A fitted model's guesses for real and hypothetical materials (not simulated directly).

With ML-r²SCAN, we obtain for Ti2SiC [P63/mmc] a phonon free energy at 298 K of 45 meV atom⁻¹.
With ML-r2SCAN+rVV10, we obtain for B16Sb9As4P3 [F-43m] a phonon free energy at 298 K of 54 meV atom⁻¹.